Surrogate-model predictions

| compound | symmetry | system | functional | result |
|---|---|---|---|---|
| c-BN | - | V_N-Na_i pair | ML-estimated HSE06 | energy lowering upon pairing, v_N(-1) + Na_i(+1) → v_N–Na_i(0) 3.36 eV |
| β-Ga2O3 | - | first-neighbour pair formed by Hf substituting for Ga and substitutional As on the O site | ML-predicted HSE06 | reaction energy gain for As_O(+3) + Hf_Ga(+1) → As_O–Hf_Ga(+4) -1.33 eV |
| diamond-cubic Ge | Fd-3m | Be on Ge's site next to vanadium (V, which isn't a vacancy) on Ge's site | ML-predicted HSE06 | binding energy (positive if they attract) (Be_Ge(-2) + vanadium_Ge(+1) → Be_Ge–vanadium_Ge(-1)) 0.74 eV |
| quartz (SiO2) | P3221 | P on O's site next to interstitial H | ML-HSE06 | binding energy (positive if they attract) (Fermi level at the valence band's top) -1.26 eV |
| alpha-Al2O3 | - | Nb_Al-P_O complex | ML-HSE06 | fixed-charge binding energy (q = +5) -1.3 eV |
| monoclinic ZrO2 | - | complex of Lu substituting for Zr and W in place of one Zr atom | surrogate HSE06 | energy released by the reaction Lu_Zr(-1) + W_Zr(-1) → Lu_Zr–W_Zr(-2) -0.14 eV |
| 4H-SiC | - | complex of substitutional Cl on the C sublattice and W on the Si site | ML-HSE06 | binding energy (positive if they attract) (Cl_C(-1) + W_Si(0) → Cl_C–W_Si(-1)) 1.69 eV |
| polar orthorhombic HfO2 | - | interstitial N beside a F atom occupying an O site | estimated HSE06 | binding energy with the Fermi level at the conduction band's bottom 0.93 eV |
| zinc-blende InP | - | single F atom replacing P and an empty P lattice site on neighbouring sites | ML-estimated HSE06 | binding energy (positive if they attract) (F_P(+1) + v_P(+1) → F_P–v_P(+2)) 0.39 eV |
| 2H-WS2 | P63/mmc | Al on the W sublattice paired with a single Nb atom replacing W at nearest-neighbour distance | estimated HSE06 | binding energy (positive if they attract) (Fermi level at mid-gap) -0.79 eV |
| sphalerite ZnTe | - | Al_Zn-O_Te complex | ML-predicted HSE06 | binding energy for all-neutral constituents 0.26 eV |
| zinc-blende GaAs | - | Al_Ga-Mg_Ga complex | ML-predicted HSE06 | charge-neutral pair binding energy -0.01 eV |
| fluorite CaF2 | - | single La atom replacing Ca directly beside the Zr-on-Ca substitution | ML-HSE06 | binding energy of the -2 complex 1.35 eV |
| zinc-blende CdTe | - | first-neighbour pair formed by one Y atom in place of a host Cd atom and the P_Cd substitutional defect | ML-estimated HSE06 | defect-pair binding energy for P_Cd(+1) + Y_Cd(+1) → P_Cd–Y_Cd(+2) -0.02 eV |
| wurtzite AlN | P63mc | Si at a site normally held by N next to the O interstitial | estimated HSE06 | binding energy of the neutral pair 2.21 eV |
| tetragonal SrTiO3 | I4/mcm | 1NN complex of Sc on the Ti sublattice with Ag occupying one Ti site | ML-HSE06 | pair binding energy at total charge +1 0.18 eV |
| zinc-blende SiGe | - | single F interstitial as a nearest neighbour of Sb at a site normally held by Ge, an ordered alloy | ML-estimated HSE06 | binding energy in the neutral charge state 1.55 eV |
| Si-I | - | 1NN complex of Ag on the Si sublattice with interstitial O | estimated HSE06 | defect-pair binding energy for Ag_Si(+1) + O_i(0) → Ag_Si–O_i(+1) 0.64 eV |
| zinc-blende GaP | F-43m | Zr_Ga-H_i complex | estimated HSE06 | binding energy (positive if they attract) (Fermi level at the valence band's top) -0.1 eV |
| CuAu-I ordered InGaAs2 | - | W occupying one Ga site in the first coordination shell of Cl occupying one As site, an ordered alloy | ML-HSE06 | binding energy (positive if they attract) (Cl_As(0) + W_Ga(+1) → Cl_As–W_Ga(+1)) 0.61 eV |
| bixbyite In2O3 | - | Li occupying one In site and a vacancy on the In sublattice on neighbouring sites | ML-estimated HSE06 | E_B (neutral) 1.7 eV |
| InGaZnO4 | P2/m | Nb on In's site next to W on In's site, an ordered alloy | ML-HSE06 | binding energy when E_F lies at mid-gap -1.3 eV |
| diamond | - | vacancy of C next to interstitial Li | estimated HSE06 | binding energy (positive if they attract) (v_C(0) + Li_i(+1) → v_C–Li_i(+1)) 3.34 eV |
| wurtzite GaN | P63mc | Br_N-Ca_Ga complex | ML-HSE06 | binding energy of the +1 complex 1.2 eV |